Learned estimates of DFT results for known or invented materials.

Calculations on LaGaO3(120) (orthorhombic perovskite structure) with a Cu(001) overlayer with ML-r2SCAN+rVV10 (remark: this method failed a lab check) yield a work of separation of 1.22 J/m².

Calculations on Mg on Cu's site in Cu3NbS4 [P-43m] (in the growth that favours it most) with ML-r2SCAN with HSE06 band edges (remark: further charges may be stable) yield a formation energy with Fermi level in mid gap of 1.60 eV.